Machine-learning estimates, not calculations

Formula & Symmetry & System & Method & Remark & ε(3-/1-) − Ev [eV] \\
\hline
polar orthorhombic HfO2 & No. 29 & Y–O complex (Y_Hf–O_i) & estimated HSE06 & shallow levels aren't counted & 2.45 \\